Surrogate-model predictions for possibly hypothetical materials.

With ML-r²SCAN+U, we obtain for spinel cobalt rhodium oxide (T/K = 300) a wavenumber below which vibrational modes carry 50% of the heat current of 85.9 1/cm.
Calculations on Sr7TiN6 in Pbcn (at 300 K) with ML-r2SCAN yield a wavenumber below which vibrational modes carry 50% of the heat current of 43.2 1/cm.